formula; symmetry; method; birefringence at long wavelengths
KRbPu2S6; P212121; ML-r2SCAN+rVV10 shifted to the HSE06 gap; 0.5
CeAl2OsSe2S4; C2; ML-r2SCAN+U shifted to the HSE06 gap; 0.16
ZrP2S8; P-4n2; ML-r2SCAN+rVV10 shifted to the HSE06 gap; 0.14
Ba3SrCa2Pd6O12; Fmmm; ML-r2SCAN+rVV10 shifted to the HSE06 gap; 0.15